Surrogate-model predictions

diamond cubic Si [Fd-3m], interstitial Na next to interstitial Na
functional: ML-estimated HSE06
binding energy (positive if they attract) (between neutral defects): -0.03 eV

wurtzite ZnO [P63mc], N on O's site next to interstitial N
functional: ML-predicted HSE06
remark: shallow levels aren't counted
transition level above valence band (+1/0): 1.39 eV

bixbyite In2O3, complex of a substitutional fluorine impurity at the oxygen site and a substitutional iron impurity at the indium site (FO–FeIn)
functional: ML-HSE06
remark: shallow levels aren't counted
transition level above valence band (+1/0): 1.87 eV

C-type Sc2O3, complex of a substitutional calcium impurity at the scandium site and a substitutional fluorine impurity at the oxygen site (CaSc–FO)
functional: ML-HSE06
binding energy (positive if they attract) (Ca_Sc(-1) + F_O(+1) → Ca_Sc–F_O(0)): 0.54 eV

wurtzite GaN [P63mc], interstitial N next to interstitial vanadium (V, which isn't a vacancy)
functional: estimated HSE06
remark: shallow levels aren't counted
transition level above valence band (+2/+1): 2.13 eV

baddeleyite-type HfO2, complex of a substitutional phosphorus impurity at the hafnium site and an interstitial cobalt atom (P_{Hf}–Co_{i})
functional: ML-predicted HSE06
remark: shallow levels aren't counted
transition level above valence band (+3/+2): 2.43 eV

β-Ga2O3 [#12], complex of a substitutional molybdenum impurity at the gallium site and an interstitial nickel atom (Mo_{Ga}–Ni_{i})
functional: ML-estimated HSE06
binding energy (positive if they attract) (between neutral defects): 0.36 eV

monoclinic ZrO2 [P21/c], Al on Zr's site next to P on O's site
functional: ML-HSE06
binding energy (positive if they attract) (Al_Zr(0) + P_O(+7) → Al_Zr–P_O(+7)): 2.66 eV